Estimated by a model fitted to DFT

{"compound": "Pm-3m FeRh(110) on P63/mmc Tl(10-10)", "method": "ML-estimated r2SCAN+rVV10", "work of separation [J/m²]": 1.8}
{"compound": "orthorhombic Pd7Se4(110) on an orthorhombic KCuO2(110) substrate", "method": "ML-estimated r2SCAN+rVV10", "remark": "this method failed a lab check: work of separation", "work of separation [J/m²]": 0.9}
{"compound": "WC-type ZrTe(10-10) on a cubic TiC(100) substrate", "method": "ML-estimated r2SCAN+rVV10", "work of separation [J/m²]": 0.4}
{"compound": "rhombohedral Ba2BiSbO6(10-11) on an orthorhombic OsP2(010) substrate", "method": "ML-estimated r2SCAN+rVV10", "work of separation [J/m²]": 0.6}
{"compound": "Pm-3m CsCl(100) on P4mm PbTiO3(100)", "method": "ML-estimated r2SCAN+rVV10", "work of separation [J/m²]": 0.6}
{"compound": "γ′-Cu3Al(100) on a CsCl-type YbIn(111) substrate", "method": "ML-estimated r2SCAN+rVV10", "work of separation [J/m²]": 2.4}
{"compound": "fluorite-type PtIn2(111) on a cubic SrF2(111) substrate", "method": "ML-estimated r2SCAN+rVV10", "remark": "this method failed a lab check: work of separation", "work of separation [J/m²]": 0.4}
{"compound": "tetragonal Ti2N(210) on a tetragonal GeO2(110) substrate", "method": "ML-estimated r2SCAN+rVV10", "remark": "this method failed a lab check: work of separation", "work of separation [J/m²]": 3.1}